{"compound": "InAs1−xPx (x = 0.625)/In0.3125Al0.6875As0.875P0.125 interface, coherently strained to (001)-oriented InP", "method": "ML-HSE06 with spin–orbit coupling", "remark": "this method failed a lab check", "E_v(first layer) - E_v(second layer) [eV]": 0.11}